Surrogate-model predictions

| Compound | Functional | Remark | Work per unit area to separate the interface into two free surfaces [J/m²] |
|---|---|---|---|
| AuI(001) covered by AlB$_2$(10-12) | ML-r2SCAN+rVV10 | this method failed a lab check: work of separation | 0.41 |
| Tb(0001) covered by TaB(010) | ML-r2SCAN+rVV10 | - | 4.07 |